Task: estimate the ML-HSE06 result for Ba2ScZrTe5F (P4mm).
Answer: predicted electronic band gap 0.12 eV

Task: estimate the ML-HSE06 result for ZnVO3 (Pnma).
Answer: predicted electronic band gap 2.09 eV

Task: estimate the ML-r2SCAN result for Sm2SiO4Se (Pbcm).
Answer: κ_L (avg., isotopically pure, 300 K, r2SCAN-BTE) 2.76 W/m-K

Q: What does ML-HSE06 + spin-orbit coupling give for GaAs/In0.4375Ga0.5625As0.3125P0.6875 on a (110) GaAs substrate (remark: this method failed a lab check)?
A: The conduction band offset E_c(second layer) − E_c(first layer) is 0.05 eV.

Q: What does ML-r2SCAN with HSE06 band edges give for a K interstitial in KMg4P3 (Cmcm) (in the growth that favours it most) (remark: further charges may be stable)?
A: The E_form (E_F at midgap) is 0.70 eV.

Q: What does ML-r2SCAN+rVV10 give for amorphous Hf66Al15Zr15Ti4 oxide (remark: a learned potential made the glass)?
A: The formation energy per atom is -3.63 eV/atom.

Q: What does ML-HSE06 + spin-orbit coupling give for InAs0.9375P0.0625/AlAs0.8125P0.1875 on a (001) In0.25Ga0.75As substrate (remark: this method failed a lab check)?
A: The valence band offset E_v(first layer) − E_v(second layer) is 0.74 eV.

Q: What does ML-r2SCAN give for Ti3Pt on top of diamond (111)?
A: The energy per unit interface area is 2.55 J/m².